Estimates for ideal, clean interfaces

{"formula": "chalcopyrite AgGaTe2 (101) on a half-Heusler YPtSb (110) substrate", "xc": "ML-estimated r²SCAN+rVV10", "work of separation [J/m²]": 1.1}
{"formula": "orthorhombic Ir2Si (001) on a 4H-CdBr2 (0001) [4H polytype] substrate", "xc": "ML-estimated r²SCAN+rVV10", "remark": "this method failed a lab check: work of separation", "work of separation [J/m²]": 0.4}
{"formula": "kesterite-type Cu2ZnSnS4 (001) on a cubic Cu3NbSe4 (100) substrate", "xc": "ML-estimated r²SCAN+rVV10", "work of separation [J/m²]": 1.2}
{"formula": "cubic ZnTe (110) on an orthorhombic RuSb2 (010) substrate", "xc": "ML-estimated r²SCAN+rVV10", "work of separation [J/m²]": 1}
{"formula": "bct In (001) on a β-DyH2 (111) substrate", "xc": "ML-estimated r²SCAN+rVV10", "work of separation [J/m²]": 1.3}
{"formula": "La (111) on a β-YF3-type YF3 (001) substrate", "xc": "ML-estimated r²SCAN+rVV10", "remark": "this method failed a lab check: a work of adhesion's change between two substrates", "work of separation [J/m²]": 1.1}
{"formula": "cubic BaSnO3 (110) on a γ-Sr2GeSe4 (010) substrate", "xc": "ML-estimated r²SCAN+rVV10", "work of separation [J/m²]": 1.2}
{"formula": "tetragonal ZrH2 (101) on a post-perovskite CaPtO3 (001) substrate", "xc": "ML-estimated r²SCAN+rVV10", "remark": "this method failed a lab check: work of separation", "work of separation [J/m²]": 2.8}
{"formula": "trigonal IrGe4 (10-11) on a cubic LaSe (100) substrate", "xc": "ML-estimated r²SCAN+rVV10", "work of separation [J/m²]": 1.7}
{"formula": "L12 ThRh3 (100) on a cubic LuPd (110) substrate", "xc": "ML-estimated r²SCAN+rVV10", "work of separation [J/m²]": 4.3}
{"formula": "CsCl-type ErMg (100) on a MgCu2-type ZrW2 (100) substrate", "xc": "ML-estimated r²SCAN+rVV10", "work of separation [J/m²]": 3.9}
{"formula": "SnSe (010) (Cmcm) on a hexagonal WS2 (0001) substrate", "xc": "ML-estimated r²SCAN+rVV10", "work of separation [J/m²]": 0.4}
{"formula": "α-Co2Si (101) on a tetragonal RbAgO (110) substrate", "xc": "ML-estimated r²SCAN+rVV10", "remark": "this method failed a lab check: work of separation", "work of separation [J/m²]": 0.9}
{"formula": "cubic ScAs (100) on a tetragonal Ti5Se4 (100) substrate", "xc": "ML-estimated r²SCAN+rVV10", "work of separation [J/m²]": 0.4}
{"formula": "hexagonal Ti2InN (0001) on a MgCu2-type YPt2 (111) substrate", "xc": "ML-estimated r²SCAN+rVV10", "work of separation [J/m²]": 4.9}
{"formula": "tetragonal PtS (101) on a monoclinic InTaO4 (010) substrate", "xc": "ML-estimated r²SCAN+rVV10", "work of separation [J/m²]": 0.8}
{"formula": "tetragonal FeNi (101) on a loellingite FeAs2 (010) substrate", "xc": "ML-estimated r²SCAN+rVV10", "remark": "this method failed a lab check: work of separation", "work of separation [J/m²]": 2.6}
{"formula": "Fm-3m Au(100) on R-3 BaSnF6(10-10)", "xc": "ML-estimated r²SCAN+rVV10", "remark": "this method failed a lab check: work of separation", "work of separation [J/m²]": 0.3}
{"formula": "I41md TaAs(101) on Cmcm CrB(010)", "xc": "ML-estimated r²SCAN+rVV10", "work of separation [J/m²]": 4.1}
{"formula": "P63/mmc Ti2GaC(10-10) on F-43m GaN(110)", "xc": "ML-estimated r²SCAN+rVV10", "remark": "this method failed a lab check: work of separation", "work of separation [J/m²]": 2.6}
{"formula": "cubic PrB6 (111) on a cubic ScAl3 (111) substrate", "xc": "ML-estimated r²SCAN+rVV10", "work of separation [J/m²]": 2.9}
{"formula": "Cmcm ZrSi(001) on Pm-3m PrMg(111)", "xc": "ML-estimated r²SCAN+rVV10", "work of separation [J/m²]": 2}
{"formula": "Pm-3m CuAu3(110) on P6322 Ni3N(0001)", "xc": "ML-estimated r²SCAN+rVV10", "work of separation [J/m²]": 3.2}
{"formula": "body-centered cubic Mo (100) on a cubic HfPdSn (100) substrate", "xc": "ML-estimated r²SCAN+rVV10", "remark": "this method failed a lab check: work of separation", "work of separation [J/m²]": 4.8}
{"formula": "hexagonal Nb2GaC (0001) on a tetragonal RbAlF4 (001) substrate", "xc": "ML-estimated r²SCAN+rVV10", "remark": "this method failed a lab check: work of separation", "work of separation [J/m²]": 0.1}
{"formula": "Nb(110) on Ni2Si(100) (Co2Si structure)", "xc": "ML-estimated r²SCAN+rVV10", "remark": "this method has passed no lab check, and failed one on pairs that react", "work of separation [J/m²]": 4.1}
{"formula": "rhombohedral MgCO3 (10-14) on a hexagonal SrAgP (0001) substrate", "xc": "ML-estimated r²SCAN+rVV10", "work of separation [J/m²]": 0.7}
{"formula": "MgCu2-type HfMo2 (111) on a yellow TlI (010) substrate", "xc": "ML-estimated r²SCAN+rVV10", "remark": "this method failed a lab check: work of separation", "work of separation [J/m²]": 1.4}
{"formula": "hexagonal YB2 (11-20) on a tetragonal BiOBr (001) substrate", "xc": "ML-estimated r²SCAN+rVV10", "remark": "this method failed a lab check: work of separation", "work of separation [J/m²]": 0.8}
{"formula": "orthorhombic RuB2 (110) on a tetragonal Ga2AsP (112) [zincblende (110)] substrate", "xc": "ML-estimated r²SCAN+rVV10", "remark": "this method failed a lab check: work of separation", "work of separation [J/m²]": 2.1}
{"formula": "tetragonal Mo2N (101) on a cubic Ar (110) substrate", "xc": "ML-estimated r²SCAN+rVV10", "remark": "this method failed a lab check: work of separation", "work of separation [J/m²]": 0.3}
{"formula": "cubic HfRu (100) on a trigonal BaMg2Bi2 (0001) substrate", "xc": "ML-estimated r²SCAN+rVV10", "remark": "this method failed a lab check: work of separation", "work of separation [J/m²]": 2.4}